Machine-learning estimates, not calculations

crystal & space group & case & method & result \\
\hline
zinc-blende CdTe & - & Se substituting for Te as a nearest neighbour of Ta on the Cd sublattice & ML-estimated HSE06 & binding energy (positive if they attract) (Fermi level at the valence band's top) 0.12 eV \\
diamond cubic Si & Fd-3m & Pd on Si's site next to Zn on Si's site & ML-estimated HSE06 & binding energy (positive if they attract) (Pd_Si(+1) + Zn_Si(-1) → Pd_Si–Zn_Si(0)) 1.93 eV \\
4H-SiC & - & Sb on Si's site next to interstitial K & surrogate HSE06 & neutral-state association energy 0.09 eV \\
alpha-SnO & - & C on O's site next to interstitial Cu & ML-estimated HSE06 & binding energy (attraction positive) for C_O(0) + Cu_i(+1) → C_O–Cu_i(+1) 0.41 eV \\
zinc-blende InP & - & substitutional O on the P site and one Cu atom in an interstitial position side by side & estimated HSE06 & binding energy (positive if they attract) (between neutral defects) 0.67 eV \\
ferroelectric orthorhombic HfO2 & - & Lu on the Hf sublattice immediately neighbouring substitutional C on the O site & ML-estimated HSE06 & pair binding energy at total charge +1 0.6 eV \\
rutile SnO2 & - & S at a site normally held by O next to Sb at a site normally held by Sn & ML-predicted HSE06 & binding energy (positive if they attract) (between neutral defects) 0.01 eV \\
cuprite Cu2O & - & nearest-neighbour configuration of the Cr interstitial and Si on the O sublattice & surrogate HSE06 & defect-pair binding energy for Si_O(0) + Cr_i(0) → Si_O–Cr_i(0) 0.48 eV \\